Machine-learning estimates, not calculations

formula; functional; work of separation [J/m2]
YPt3(110) with a Bi(0001) overlayer; ML-estimated r2SCAN+rVV10; 2.37
Ru5Si3(010) with a Zr5Te4(100) overlayer; ML-estimated r2SCAN+rVV10; 2.14